# ML estimates for materials that may not exist (not first-principles results)

ML-HSE06 + SOC run on Si0.9375Sn0.0625/Si0.9375Ge0.0625 on Ge(001) finished: estimated first layer's gap = 0.522 eV
ML-HSE06 + SOC run on MgSe0.625S0.375/GaSb0.9375As0.0625 heterostructure on GaSb(001) finished: estimated first layer's gap = 3.23 eV
ML-HSE06 + SOC run on InAs0.5625P0.4375/In0.25Ga0.75As0.6875P0.3125 on GaSb(001) finished: estimated first layer's gap = 0.56 eV
ML-HSE06 + SOC run on Hg0.25Zn0.75Se0.625Te0.375/ZnTe0.9375Se0.0625 heterostructure on ZnTe(001) finished: estimated first layer's gap = 1.06 eV
ML-HSE06 + SOC run on In0.25Al0.125Ga0.625N/Al0.9375In0.0625N heterostructure on Al0.35Ga0.65N(0001) finished: estimated first layer's gap = 2.48 eV
ML-HSE06 + SOC run on In0.25Ga0.75As0.6875Sb0.3125/In0.25Ga0.75As0.25Sb0.75 heterostructure on GaAs(001) finished: estimated first layer's gap = 0.62 eV
ML-HSE06 + SOC run on Hg0.4375Cd0.5625S0.0625Se0.9375/gallium antimonide heterostructure on ZnTe(110) finished: estimated first layer's gap = 0.62 eV
ML-HSE06 + SOC run on Hg0.0625Cd0.1875Mg0.75Se/Hg0.1875Zn0.8125Se0.8125Te0.1875 heterostructure on In0.5Ga0.5As(001) finished: estimated first layer's gap = 2.62 eV
ML-HSE06 + SOC run on InAs0.625P0.375/In0.75Al0.25As0.5625Sb0.4375 on GaSb(001) finished: estimated first layer's gap = 0.507 eV
ML-HSE06 + SOC run on InSb0.375As0.625/Zn0.6875Hg0.3125Se heterostructure on InAs(001) finished: estimated first layer's gap = 0.100 eV
ML-HSE06 + SOC run on Ga0.375Al0.625P/In0.625Ga0.375As0.9375Sb0.0625 heterostructure on In0.1875Ga0.8125As(001) finished: estimated first layer's gap = 1.64 eV
ML-HSE06 + SOC run on AlSb0.9375P0.0625/GaP0.875As0.125 heterostructure on InP(001) finished: estimated first layer's gap = 1.11 eV
ML-HSE06 + SOC run on Zn0.9375Cd0.0625S0.375Te0.625/AlSb0.3125As0.6875 heterostructure on In0.625Al0.375As(001) finished: estimated first layer's gap = 1.71 eV
ML-HSE06 + SOC run on Ge/Si0.59375Ge0.40625 on Si0.46875Ge0.53125(110) finished: estimated first layer's gap = 0.57 eV
ML-HSE06 + SOC run on GaSb0.3125As0.6875/Al0.9375In0.0625As heterostructure on GaAs(001) finished: estimated first layer's gap = 0.90 eV
ML-HSE06 + SOC run on Si0.40625Ge0.5625Sn0.03125/In0.125Al0.5Ga0.375As heterostructure on GaAs(110) finished: estimated first layer's gap = 0.87 eV
ML-HSE06 + SOC run on In0.1875Al0.1875Ga0.625As0.5Sb0.5/In0.4375Al0.5625As0.75Sb0.25 on In0.5Ga0.5As(110) finished: estimated first layer's gap = 0.87 eV
ML-HSE06 + SOC run on aluminum arsenide/indium phosphide heterostructure on Si(110) finished: estimated first layer's gap = 1.24 eV
ML-HSE06 + SOC run on GaSb0.375As0.625/Al0.6875Ga0.3125As0.875P0.125 heterostructure on GaAs(001) finished: estimated first layer's gap = 0.86 eV
ML-HSE06 + SOC run on AlAs0.625P0.375/Al0.5Ga0.5As on GaSb(001) finished: estimated first layer's gap = 0.91 eV
ML-HSE06 + SOC run on indium phosphide/zinc selenide heterostructure on GaAs(110) finished: estimated first layer's gap = 1.35 eV
ML-HSE06 + SOC run on GaSb0.3125As0.6875/AlSb0.875As0.125 heterostructure on InP(110) finished: estimated first layer's gap = 0.542 eV
ML-HSE06 + SOC run on Ga0.125In0.875As/Al0.75In0.25As heterostructure on In0.25Ga0.75As(001) finished: estimated first layer's gap = 0.380 eV
ML-HSE06 + SOC run on Al0.25In0.75P/cadmium selenide heterostructure on InP(001) finished: estimated first layer's gap = 1.77 eV
ML-HSE06 + SOC run on Ge0.3125Si0.6875/Ge0.65625Si0.34375 heterostructure on Si(110) finished: estimated first layer's gap = 0.84 eV
ML-HSE06 + SOC run on In0.375Al0.625P0.9375Sb0.0625/aluminum nitride heterostructure on GaAs0.75Sb0.25(001) finished: estimated first layer's gap = 1.93 eV
ML-HSE06 + SOC run on AlSb0.4375As0.5625/In0.75Ga0.25As0.625P0.375 heterostructure on InP(001) finished: estimated first layer's gap = 1.55 eV
ML-HSE06 + SOC run on In0.625Ga0.375As0.3125Sb0.6875/In0.1875Al0.6875Ga0.125As0.375Sb0.625 heterostructure on GaAs(001) finished: estimated first layer's gap = 0.177 eV
ML-HSE06 + SOC run on In0.3125Ga0.6875As0.9375P0.0625/GaSb0.25As0.75 heterostructure on GaAs(001) finished: estimated first layer's gap = 0.94 eV
ML-HSE06 + SOC run on Si/GaAs0.875Sb0.125 on Si0.375Ge0.625(001) finished: estimated first layer's gap = 0.77 eV
ML-HSE06 + SOC run on In0.875Al0.125As0.5P0.5/In0.4375Al0.5625As on InP(110) finished: estimated first layer's gap = 1.13 eV
ML-HSE06 + SOC run on In0.25Al0.75N/AlN on ZnO(10−10) finished: estimated first layer's gap = 3.52 eV